Surrogate-model predictions

Fd-3m ZrW2(100) on P63mc Ru7B3(0001) / surrogate r²SCAN+rVV10 / W<sub>sep</sub> 5.32 J/m^2
Mg(0001) (P6<sub>3</sub>/mmc)/PtSn(10-10) (P6<sub>3</sub>/mmc) interface / surrogate r²SCAN+rVV10 / W<sub>sep</sub> 1.65 J/m^2
HfN(100) (Fm-3m)/FePd(101) (P4/mmm) interface / surrogate r²SCAN+rVV10 / W<sub>sep</sub> 2.62 J/m^2
Fm-3m Ni(111) on I4/mmm VNi3(112) / surrogate r²SCAN+rVV10 / W<sub>sep</sub> 5.43 J/m^2
Ti<sub>3</sub>AlN(111) (Pm-3m)/Na(100) (Im-3m) interface / surrogate r²SCAN+rVV10 / W<sub>sep</sub> 1.08 J/m^2
I4/mmm TiAl3(101) on Fd-3m MgCu2(111) / surrogate r²SCAN+rVV10 / W<sub>sep</sub> 3.21 J/m^2
Fddd TiSi2(111) on I4/mmm TaNi2(110) / surrogate r²SCAN+rVV10 / W<sub>sep</sub> 3.84 J/m^2
Fd-3m HfMo2(100) on C2/c Cu6Sn5(001) / surrogate r²SCAN+rVV10 / W<sub>sep</sub> 3.63 J/m^2